Estimates for ideal, clean interfaces

* D0a Cu3Al(021)/cubic CoGa(111): estimated r²SCAN+rVV10 work of separation W_sep 3.53 J/m2
* tetragonal WO3(001)/orthorhombic perovskite NaMgF3(010): estimated r²SCAN+rVV10 work of separation W_sep 0.4 J/m2